Estimated by a model fitted to DFT

Zr(0001)/LaTaO$_{4}$(100) / ML-estimated r2SCAN+rVV10 (remark: this method failed a lab check: work of separation) / work of interfacial separation: 1.6 J m⁻²
Ir$_{2}$Si(001)/Hf$_{3}$Ge(110) / ML-estimated r2SCAN+rVV10 / work of interfacial separation: 5.77 J m⁻²
P63/mmc ZrNi3(10-10) on Im-3m Ta(110) / ML-estimated r2SCAN+rVV10 / work of interfacial separation: 4.86 J m⁻²
MgWO$_{4}$(010)/SrTe(100) / ML-estimated r2SCAN+rVV10 / work of interfacial separation: 0.77 J m⁻²
Pm-3m ErMg(110) on Pca21 HfO2(100) / ML-estimated r2SCAN+rVV10 (remark: this method failed a lab check: work of separation) / work of interfacial separation: 2.01 J m⁻²
P63/mmc Ru(10-10) on Pm-3m ScAl3(110) / ML-estimated r2SCAN+rVV10 / work of interfacial separation: 4.09 J m⁻²
YH$_{2}$(110)/TiO$_{2}$(101) [I4$_{1}$/amd] / ML-estimated r2SCAN+rVV10 (remark: this method failed a lab check: work of separation) / work of interfacial separation: 1.83 J m⁻²
Fd-3m NdMg2(111) on R-3c Al2O3(01-12) / ML-estimated r2SCAN+rVV10 (remark: this method failed a lab check: work of separation) / work of interfacial separation: 1.7 J m⁻²
Pt(001) on Cu2O(111) (cuprite structure) / ML-estimated r2SCAN+rVV10 (remark: this method failed a lab check: a work of adhesion's change between two substrates) / work of separation (WoS): 2.53 J m⁻²
CuAu(001)/InGaAs$_{2}$(100) [zincblende (110)] / ML-estimated r2SCAN+rVV10 (remark: this method failed a lab check: work of separation) / work of interfacial separation: 2.02 J m⁻²
MgPd(110)/CaMg$_{2}$Sb$_{2}$(10$\bar{1}$1) / ML-estimated r2SCAN+rVV10 (remark: this method failed a lab check: work of separation) / work of interfacial separation: 1.16 J m⁻²
cubic CdS(110)/Mg$_{3}$Nb$_{6}$O$_{11}$(01$\bar{1}$2) / ML-estimated r2SCAN+rVV10 / work of interfacial separation: 1.34 J m⁻²
CdZnTe$_{2}$(001) [zincblende (100)]/KCl(100) / ML-estimated r2SCAN+rVV10 / work of interfacial separation: 0.32 J m⁻²
TiAlN$_{2}$(001) [rock salt (100)]/SiSe$_{2}$(010) / ML-estimated r2SCAN+rVV10 (remark: this method failed a lab check: work of separation) / work of interfacial separation: 0.73 J m⁻²
MnAl(001)/NiSi$_{2}$(111) / ML-estimated r2SCAN+rVV10 / work of interfacial separation: 3.33 J m⁻²
TiN(100)/NdPO$_{4}$(001) / ML-estimated r2SCAN+rVV10 (remark: this method failed a lab check: work of separation) / work of interfacial separation: 1.23 J m⁻²